Rb₇Na₂SmAl₂Sb₆ in P2₁/c, (010) facet
functional: ML-r²SCAN
remark: 4f levels left out
ionization energy: 2.30 eV

NdZn₄Ag in F4̄3m
functional: ML-r²SCAN
shear modulus: 29.0 GPa

Ag2Al2Te3S in C2
functional: ML-r2SCAN and r2SCAN+rVV10
static dielectric constant: 9.2

Al₀.₃₇₅Ga₀.₆₂₅N/In₀.₁₂₅Al₀.₈₇₅N heterojunction, strained to AlN (0001)
functional: ML-HSE06 with spin–orbit coupling
remark: this method failed a lab check
hole barrier from the first layer into the second: 0.16 eV

MgAs₂O₆ in P2₁/c, (011) facet, from the bulk band edges
functional: ML-HSE06
ionization energy: 9.92 eV

CsHoZnTe₃ in Cmcm
functional: ML-r2SCAN+rVV10
remark: 4f levels left out
predicted band gap: 1.73 eV

glassy Al–Si–Y–O–N (21.3 at.% Al, 9.7 at.% Si, 7.7 at.% Y, 58.3 at.% O and 3.1 at.% N)
functional: an ML model of a learned potential
density: 3.29 g/cm³

CsAgMgTe₂ in I4̄m2
functional: ML-r2SCAN+rVV10
electron effective mass: 0.216 electron masses